Surrogate-model predictions

An interstitial Ni atom in the first coordination shell of the F_i defect in 4H-SiC (P63mc) was studied in ML-estimated HSE06 (remark: shallow levels aren't counted), where its transition level below conduction band (+1/0) equals 2.16 eV. Within ML-estimated HSE06, the Ag_Ti-F_i complex in anatase (TiO2) (remark: shallow levels aren't counted) is found to have an energy of the 0/-1 transition below the conduction band bottom of 2.52 eV. One Na atom in place of a host Si atom and interstitial N on neighbouring sites in α-quartz SiO2 was studied in ML-estimated HSE06 (remark: shallow levels aren't counted), where its energy of the -3/-4 transition below the conduction band bottom equals 1.39 eV. Within ML-estimated HSE06, a complex of a single S atom replacing P and the Ta_Ga substitutional defect at nearest-neighbour separation in zinc-blende GaP (F-43m) (remark: shallow levels aren't counted) is found to have a ε(+2/+1) measured down from the conduction band edge of 1.63 eV.